Machine-learning estimates, not calculations

| crystal | space group | case | method | remark | result |
|---|---|---|---|---|---|
| quartz (silica) | P3₂21 | (Sr_{Si} + Cuᵢ) complex | ML-HSE06 | shallow levels aren't counted | transition level ε(1+/0) measured from the VBM 2.39 eV |
| corundum aluminum oxide | - | migration of the Se_{O}–V_{O} pair, 2+ charge state | estimated r2SCAN | - | migration barrier 2.73 eV |